Rough figures, taken from calculations and perturbed at random

Crystal	Symmetry	Case	Functional	Remark	Result
InGaZnO4	P2/m	Ga_Zn-V_Zn pair, an ordered alloy	approximate HSE06	the host may rearrange around v_Zn(0)	binding energy with pair and constituents neutral 2.26 eV
monoclinic ZrO2	-	tantalum replacing a zirconium atom beside a Cl_O substitution	approximate HSE06	-	binding energy (attraction positive) for Cl_O(0) + Ta_Zr(0) → Cl_O–Ta_Zr(0) 0.25 eV
wurtzite GaN	-	P on the N sublattice directly beside an empty Ga lattice site	approximate HSE06	P_N–v_Ga can rearrange into a lower defect	pair binding energy (P_N(0) + v_Ga(-2) → P_N–v_Ga(-2)) 2.43 eV
zinc-blende GaSb	-	Be occupying one Ga site and one H atom in an interstitial position on neighbouring sites	approximate HSE06	-	binding energy (attraction positive) for Be_Ga(-1) + H_i(+1) → Be_Ga–H_i(0) 0.4 eV
hexagonal BN	-	C on B's site next to C on N's site	approximate HSE06	-	defect-pair binding energy for C_B(0) + C_N(-1) → C_B–C_N(-1) 1.42 eV
wurtzite AlN	-	B_Al-V_N pair	approximate HSE06	B_Al–v_N can rearrange into a lower defect	fixed-charge binding energy for B_Al(0) + v_N(-1) → B_Al–v_N(-1) 0.25 eV
sinoite (Si2N2O)	-	substitutional C on the N site and P substituting for Si side by side	approximate HSE06	-	pair binding energy (C_N(-1) + P_Si(-1) → C_N–P_Si(-2)) -0.05 eV
monoclinic HfO2	-	nearest-neighbour configuration of interstitial O and interstitial O	approximate HSE06	O_i–O_i(0) is lower with its parts further apart	binding energy of the neutral pair 0.07 eV
silicon	-	one Cu atom in an interstitial position directly beside the Zn_Si substitutional defect	approximate HSE06	-	binding energy (positive if they attract) (Fermi level at the conduction band's bottom) 1.23 eV
alpha-quartz SiO2	P3221	Mg on Si's site next to interstitial Na	approximate HSE06	-	association energy for Mg_Si(-1) + Na_i(+1) → Mg_Si–Na_i(0) 1.85 eV
zircon, ZrSiO4	-	vacant silicon site next to a H_i interstitial	approximate HSE06	v_Si can rearrange into a lower defect	binding energy (positive if they attract) (Fermi level at the host's own trapped electron's level) 0.35 eV
HfZrO4	Pc	magnesium at a hafnium site next to an yttrium atom occupying a zirconium site, an ordered alloy	approximate HSE06	the host may rearrange around Mg_Hf(0)	pair binding energy (Mg_Hf(0) + Y_Zr(-1) → Mg_Hf–Y_Zr(-1)) 0.33 eV
β-Ga2O3	-	Hf substituting for Ga beside C on the O site	approximate HSE06	-	charge-conserving binding energy for C_O(0) + Hf_Ga(+1) → C_O–Hf_Ga(+1) -0.36 eV
β-Si3N4	-	carbon at a nitrogen site paired with substitutional magnesium on the silicon sublattice	approximate HSE06	C_N–Mg_Si can rearrange into a lower defect	binding energy in the neutral charge state 1.58 eV
alpha-Al2O3	R-3c	Cl on O's site next to Zn on Al's site	approximate HSE06	-	binding energy with pair and constituents neutral 7.89 eV
bixbyite Sc2O3	-	N-on-O substitution adjacent to a vacancy on the Sc sublattice	approximate HSE06	-	binding energy (attraction positive) for N_O(0) + v_Sc(-3) → N_O–v_Sc(-3) 0.17 eV